Machine-learning estimates, not calculations

[ML-predicted r2SCAN+rVV10] P6₃/mmc Hf₃Al₃C₅(0001)/F-43m InAs(111)A stack (remark: this method failed a lab check: work of separation): work of separation = 1.8 J/m²